A fitted model's guesses for possibly hypothetical materials

[ML-HSE06 hybrid DFT] orthorhombic CsRb5Te3(112) slab [Pnma], from the bulk band edges: VBM depth below vacuum = 3.33 eV
[ML-HSE06 hybrid DFT] orthorhombic C2H5Li2NO6S(100) slab [Pna21], from the bulk band edges: VBM depth below vacuum = 7.53 eV
[ML-r2SCAN meta-GGA] monoclinic BaY3CoIrSe8(11-2) slab [P2/m], from the bulk band edges: VBM depth below vacuum = 4.90 eV
[ML-HSE06 hybrid DFT] rhombohedral CaMgP2Se6(0001) slab [R3], from the bulk band edges: VBM depth below vacuum = 6.71 eV
[ML-r2SCAN meta-GGA] trigonal Sc2WO6(11-21) slab [P-31m], from the bulk band edges: VBM depth below vacuum = 7.44 eV
[ML-HSE06 hybrid DFT] Ba2Li2NiO2Se2 [I4/mmm], (105) surface, from the bulk band edges: VBM depth below vacuum = 4.61 eV
[ML-HSE06 hybrid DFT] monoclinic BiAs3Se6(10-2) slab [P21/m], from the bulk band edges: VBM depth below vacuum = 5.27 eV
[ML-HSE06 hybrid DFT] Sn3As4 [P-43m], (100) surface, from the bulk band edges: VBM depth below vacuum = 5.13 eV
[ML-r²SCAN+U] tetragonal MnPr2TeO8(100) slab [I41/amd], from the bulk band edges (remark: 4f levels left out): VBM depth below vacuum = 6.03 eV
[ML-HSE06 hybrid DFT] tetragonal SrMnAsF(100) slab [P4/nmm], from the bulk band edges: VBM depth below vacuum = 3.89 eV
[ML-r2SCAN meta-GGA] orthorhombic lanthanum vanadate (LaVO4) [Cmc21], (100) slab, from the bulk band edges: VBM depth below vacuum = 6.24 eV
[ML-r2SCAN meta-GGA] trigonal LaTiSbO6(10-10) slab [P-31c], from the bulk band edges: VBM depth below vacuum = 6.91 eV